{"compound": "lanthanum zinc silicide (La2Zn5Si)", "space_group": "Cmcm, no. 63", "method": "ML-r2SCAN", "Re εr at 633 nm wavelength": 1.2}
{"compound": "lanthanum zinc silicide (La2Zn3Si6)", "space_group": "Cmcm, no. 63", "method": "ML-r2SCAN", "Re εr at 633 nm wavelength": 10.8}
{"compound": "intermetallic BaMgAl", "space_group": "Pnma, no. 62", "method": "ML-r2SCAN", "Re εr at 633 nm wavelength": -1.2}
{"compound": "potassium palladium germanide (KPd2Ge2)", "space_group": "P-3m1, no. 164", "method": "ML-r2SCAN", "Re εr at 633 nm wavelength": 0.2}
{"compound": "OCdIn", "space_group": "Fm-3", "method": "ML-r2SCAN", "Re εr at 633 nm wavelength": 4.1}
{"compound": "yttrium copper germanide (Y2CuGe3)", "space_group": "Pmm2, no. 25", "method": "ML-r2SCAN", "Re εr at 633 nm wavelength": -0.8}
{"compound": "Nb8ScSi2", "space_group": "C2/m, no. 12", "method": "ML-r2SCAN", "Re εr at 633 nm wavelength": -2.4}
{"compound": "ruthenium chromium sulfide (RuCr3S6)", "space_group": "P6322, no. 182", "method": "ML-r2SCAN", "Re εr at 633 nm wavelength": 9.6}
{"compound": "intermetallic Sr2Ag3Zn2", "space_group": "Cmcm, no. 63", "method": "ML-r2SCAN", "Re εr at 633 nm wavelength": -12.2}
{"compound": "palladium copper germanide (Pd9Cu2Ge)", "space_group": "P4/mmm, no. 123", "method": "ML-r2SCAN", "Re εr at 633 nm wavelength": -11.7}
{"compound": "intermetallic CaMnGa5", "space_group": "P4/mmm, no. 123", "method": "ML-r2SCAN", "Re εr at 633 nm wavelength": -10.8}
{"compound": "YbPd2Si", "space_group": "Pnma", "method": "ML-r2SCAN", "Re εr at 633 nm wavelength": 0.2}
{"compound": "intermetallic Sr3Mn4Sn4", "space_group": "Amm2, no. 38", "method": "ML-r2SCAN", "Re εr at 633 nm wavelength": 5.5}
{"compound": "ordered Ba0.5Ca0.5Ag2", "space_group": "P6/mmm, no. 191", "method": "ML-r2SCAN", "Re εr at 633 nm wavelength": -8.8}
{"compound": "intermetallic MnPt2", "space_group": "Cmcm, no. 63", "method": "ML-r2SCAN", "Re εr at 633 nm wavelength": -1.4}
{"compound": "MnIr5Ga2", "space_group": "I4/mmm", "method": "ML-r2SCAN", "Re εr at 633 nm wavelength": 3.7}
{"compound": "Mo2N7NbTaTi", "space_group": "P63/mmc, no. 194", "method": "ML-r2SCAN", "Re εr at 633 nm wavelength": 14.1}
{"compound": "intermetallic Ba2Pd6InSn", "space_group": "C2/m, no. 12", "method": "ML-r2SCAN", "Re εr at 633 nm wavelength": 1.9}
{"compound": "intermetallic La4Sc2Zn4Mo", "space_group": "R-3m, no. 166", "method": "ML-r2SCAN", "Re εr at 633 nm wavelength": -4.4}
{"compound": "NiGa2", "space_group": "P-3m1", "method": "ML-r2SCAN+rVV10", "Re εr at 633 nm wavelength": -2.1}
{"compound": "Co3Ge2Y", "space_group": "P-3m1, no. 164", "method": "ML-r2SCAN", "Re εr at 633 nm wavelength": 0.4}
{"compound": "BaSrGe3Pt", "space_group": "P-42m", "method": "ML-r2SCAN", "Re εr at 633 nm wavelength": 3.4}
{"compound": "Hg3Nb8S8Se16Ta4", "space_group": "I-4, no. 82", "method": "ML-r2SCAN", "Re εr at 633 nm wavelength": 10.6}
{"compound": "manganese copper phosphide (Mn14CuP)", "space_group": "P-6m2, no. 187", "method": "ML-r2SCAN", "Re εr at 633 nm wavelength": 2.4}